compound	theory	remark	Schottky barrier height for electrons [eV]
WRh3–AlP(001) interface	ML-r²SCAN with HSE06 band edges	this method failed a lab check	0.77
V on α-Ga2O3(11-20)	ML-r²SCAN with HSE06 band edges	this method failed a lab check	0.17
NbZn3 on GaAs(001)	ML-r²SCAN with HSE06 band edges	this method failed a lab check	0.61
Er3Si5 on diamond(110)	ML-r²SCAN with HSE06 band edges	this method failed a lab check; 4f levels left out	4.27
Sc5Si3–AlGaN2(10-10) interface	ML-r²SCAN with HSE06 band edges	this method failed a lab check	1.53
TiIr–CdSe(10-10) interface	ML-r²SCAN with HSE06 band edges	this method failed a lab check	-0.13
Hf–AlGaN2(0001) interface	ML-r²SCAN with HSE06 band edges	this method failed a lab check	1.37
TiOs–Si(110) interface	ML-r²SCAN with HSE06 band edges	this method failed a lab check	0.37
YS–diamond(001) interface	ML-r²SCAN with HSE06 band edges	this method failed a lab check	4.53
HfPt3 on 4H-SiC(000-1)	ML-r²SCAN with HSE06 band edges	this method failed a lab check	1.09
MgAg–BeTe(110) interface	ML-r²SCAN with HSE06 band edges	this method failed a lab check	1.52
Ta5As4 on 6H-SiC(000-1)	ML-r²SCAN with HSE06 band edges	this method failed a lab check	1.15
WC on N-terminated diamond(001)	ML-r²SCAN with HSE06 band edges	this method failed a lab check	3.16
RhGa–AlGaN2(10-10) interface	ML-r²SCAN with HSE06 band edges	this method failed a lab check	1.97
ScB2 on 6H-SiC(000-1)	ML-r²SCAN with HSE06 band edges	this method failed a lab check	0.52
ScSe–O-terminated diamond(110) interface	ML-r²SCAN with HSE06 band edges	this method failed a lab check	3.59
CaAg–InGaP2(001) interface	ML-r²SCAN with HSE06 band edges	this method failed a lab check	0.44
Ca2In on Si(001)	ML-r²SCAN with HSE06 band edges	this method failed a lab check	0.22
Zr3Cu4Si2–diamond(001) interface	ML-r²SCAN with HSE06 band edges	this method failed a lab check	3.91
TiH2 on ZnO(0001)	ML-r²SCAN with HSE06 band edges	this method failed a lab check	-0.45
ScIr2–ZnTe(110) interface	ML-r²SCAN with HSE06 band edges	this method failed a lab check	0.84
Os–O-terminated diamond(111) interface	ML-r²SCAN with HSE06 band edges	this method failed a lab check	3.60
Er5Si3–Si(001) interface, with segregated Bi	ML-r²SCAN with HSE06 band edges	this method failed a lab check; 4f levels left out	0.25
LaPd5–4H-SiC(0001) interface	ML-r²SCAN with HSE06 band edges	this method failed a lab check	1.44
Y5Si3 on InAlAs2(001)	ML-r²SCAN with HSE06 band edges	this method failed a lab check	0.22
La4Rh3–Ge(001) interface	ML-r²SCAN with HSE06 band edges	this method failed a lab check	0.26
Cu2Sb on 6H-SiC(000-1)	ML-r²SCAN with HSE06 band edges	this method failed a lab check	1.65
TiGa3 on SiGe(001)	ML-r²SCAN with HSE06 band edges	this method failed a lab check	0.57
CrB–Si(001) interface, with segregated Pt	ML-r²SCAN with HSE06 band edges	this method failed a lab check	0.69
Zr2Ag–CdZnTe2(001) interface	ML-r²SCAN with HSE06 band edges	this method failed a lab check	0.54
PdSn on AlGaN2(000-1)	ML-r²SCAN with HSE06 band edges	this method failed a lab check	2.64
Ti2Ga3–GaN(0001) interface	ML-r²SCAN with HSE06 band edges	this method failed a lab check	0.45